Estimates for ideal, clean interfaces

Compound & Method & Remark & Ideal work of separation [J/m2] \\
\hline
Au (110) with a WTe2 (001) overlayer & surrogate r2SCAN+rVV10 & - & 0.93 \\
Cu2ZnGeSe4 (101) with a SrH2 (011) overlayer & surrogate r2SCAN+rVV10 & - & 1.04 \\
B6P (01-12) with a SnF3 (111) overlayer & surrogate r2SCAN+rVV10 & - & 2.16 \\
RbNdSe2 (10-14) with a tetragonal BaTiO3 (100) overlayer & surrogate r2SCAN+rVV10 & - & 0.89 \\
R-3m CsICl2(01-12) on I-42d ZnGeP2(101) & surrogate r2SCAN+rVV10 & - & 0.61 \\
Pnma SrNbO3(100) on P6222 NbSi2(10-10) & surrogate r2SCAN+rVV10 & - & 2.65 \\
HoHg (100) with a CoSn (10-10) overlayer & surrogate r2SCAN+rVV10 & - & 3.12 \\
Sr4P2O (101) with a Re (0001) overlayer & surrogate r2SCAN+rVV10 & this method failed a lab check: work of separation & 1.89 \\